# Learned estimates of DFT results for known or invented materials (not first-principles results)

Crystal, Space group, System, Functional, Remark, Result
Sr2NiMoO6, I4/m, "(101) surface, from the bulk band edges", ML-DFT-HSE06, -, ionization energy 5.54 eV
Y2S, "Pnnm, no. 58", "V_S^×, S-rich conditions", ML-DFT-r2SCAN, -, defect formation energy 5.11 eV
AlTlS2, "I-42d, no. 122", -, "ML-r2SCAN+rVV10, without spin-orbit coupling, averaged at 300 K, over all directions", -, mean hole mass 0.99 mₑ
Al6Ca5O14, "Cmc21, no. 36", -, ML-DFT-r2SCAN, without LO-TO splitting, top optical phonon 908 cm-1